Output of a DFT surrogate for possibly hypothetical materials.

an ML model of a dielectric-dependent hybrid+SOC run on PbHfO3/PbZrO3 on Ba0.5Pb0.5TiO3(001) (remark: this method failed a lab check) finished: band offset CBM(second layer) − CBM(first layer) = 0.24 eV
ML-r2SCAN run on Ti3Au on alumina (remark: a learned potential made the glass) finished: rigid work of separation = 2.87 J m⁻²
ML-r2SCAN+D3 run on amorphous Sb13Te26Se61 (remark: a learned potential made the glass) finished: predicted band gap Eg excluding band-tail states = 1.05 eV
ML-HSE06 run on GaTe3Y4 [I-43m] finished: predicted Eg = 0.00 eV
ML-r2SCAN run on VRh3 deposited on aluminum arsenide (001) finished: interface energy per unit area = 0.40 J m⁻²
ML-r2SCAN with HSE06 band edges run on P14Sn8Sr3 [P21/c], missing Sn atom (V_Sn) (remark: further charges may be stable) finished: ε(1+/0) − Ev = 0.20 eV
ML-RPBE run on CaO6Zn4(010) [Cmcm] finished: CH3 adsorption energy (RPBE) = 0.38 eV
ML-r2SCAN run on AgCaF6Tl [P42nm] finished: static εr = 7.4